Predictions of a model fitted to DFT

| compound | symmetry | system | functional | remark | result |
|---|---|---|---|---|---|
| melt-quenched amorphous Al0.46Si0.34Ta0.2O1.34N0.36 | - | - | ML-r2SCAN | a learned potential made the glass | estimated bandgap energy with band tails included 2.93 eV |
| RaThO3 | P21 | radium vacancy hopping, ion charge: 2, path: the easiest | ML-HSE06 on a learned potential's paths | - | migration energy 1.67 eV |
| Zn3WO5 | P-62c | - | ML-HSE06 | - | optical permittivity ε_opt 4.98 |
| MgAl4SbTeAs3 | Cm | temperature: 300 | ML-r²SCAN+rVV10 | - | κL (avg., isotopically pure, 300 K, r2SCAN-BTE) 21.3 W/(m K) |
| Cd3BeS4 | I-42m | Be migration by the vacancy mechanism, charge: 2, path: the easiest | ML-r²SCAN on a learned potential's paths | - | migration energy 1.87 eV |
| HfSi3C | P2/m | - | ML-r²SCAN, quasi-harmonic to first order | - | mean linear thermal expansion coefficient at 300 K from r2SCAN 5.6 10⁻⁶/K |
| CsGaF4 | P4/mmm | Cs migration by the vacancy mechanism, charge: 1, path: the easiest | ML-HSE06 on a learned potential's paths | - | migration energy 0.69 eV |
| CeBC | Cmcm | (130) surface | ML-r2SCAN | - | E_vac − EF 2.52 eV |
| ZnBON | Pca21 | paired B-on-Zn and Zn-on-B antisites, charge: 0 | ML-r2SCAN | - | energy required to interchange two atoms on nearby lattice sites 2.76 eV |
| monolayer SnSe on Pd(100) | - | - | ML-r²SCAN+rVV10 | - | energy per unit area to separate the interface into unrelaxed slabs 2.52 J/m^2 |
| Te12Ru2Rh2Au | P1 | (110) surface | ML-r2SCAN | - | E_vac − EF 4.91 eV |
| Al0.6875Ga0.3125As0.75P0.25/Si0.28125Ge0.71875 on GaAs(110) | - | - | ML-HSE06+SOC | this method failed a lab check | valence band offset ΔEv (positive if lower in Si0.28125Ge0.71875) -0.91 eV |